Machine-learning estimates, not calculations

4H-SiC (P63mc), magnesium–niobium defect pair (Mg(Si)–Nb(C)) by surrogate hybrid DFT (HSE06) (remark: shallow levels aren't counted) => (0/+) thermodynamic transition level above the valence band edge 0.87 eV
m-HfO2, nitrogen–selenium defect pair (N(O)–Se(O)) by ML-predicted hybrid DFT (HSE06) => Eb for (N(O)-Se(O))⁵⁺ from N(O)³⁺ + Se(O)²⁺ (isolated defects minus complex) 1.35 eV
low quartz (SiO2), vacancy–sodium defect pair (V(O)–Na(i)) by estimated hybrid DFT (HSE06) => Eb for (V(O)-Na(i))⁺ from V(O)⁰ + Na(i)⁺ (isolated defects minus complex) -0.02 eV
diamond cubic Si (Fd-3m), Ag on Si's site next to interstitial Cu by ML-estimated hybrid DFT (HSE06) (remark: shallow levels aren't counted) => (-/0) thermodynamic transition level above the valence band edge 0.75 eV
GaN, silver–fluorine defect pair (Ag(Ga)–F(N)) by ML-estimated hybrid DFT (HSE06) (remark: shallow levels aren't counted) => (0/+) thermodynamic transition level above the valence band edge 0.65 eV
α-Al2O3 (R-3c), Ge on Al's site next to Mo on Al's site by estimated hybrid DFT (HSE06) => Eb for Fermi energy at mid-gap (isolated defects minus complex) -0.24 eV
HfZrO4 (Pc), boron–gallium defect pair (B(Zr)–Ga(Hf)), alloy in an ordered configuration by ML-predicted hybrid DFT (HSE06) => Eb for (B(Zr)-Ga(Hf))²⁻ from B(Zr)⁻ + Ga(Hf)⁻ (isolated defects minus complex) 0.29 eV